# Machine-learning estimates for real and hypothetical materials (not simulated directly)

[ML-r²SCAN] monoclinic ZnC3O3N5H5 (Cc, #9) (remark: without LO-TO splitting): highest zone-center phonon = 3560 cm-1
[ML-r²SCAN+U+rVV10] orthorhombic SrCu2Se2S (Pmmn, #59) (remark: without LO-TO splitting): highest zone-center phonon = 340 cm-1
[ML-r²SCAN] rhombohedral BaCu2(NO4)2 (R-3m, #166) (remark: without LO-TO splitting): highest zone-center phonon = 1316 cm-1
[ML-r²SCAN] hexagonal LaSeF (P-6m2, #187) (remark: without LO-TO splitting): highest zone-center phonon = 293 cm-1